Estimated by a model fitted to DFT

According to ML-predicted HSE06, interstitial Co next to interstitial Li in monoclinic HfO2 (P21/c) (remark: shallow levels aren't counted) has a transition level above valence band (+3/+2) of 2.53 eV.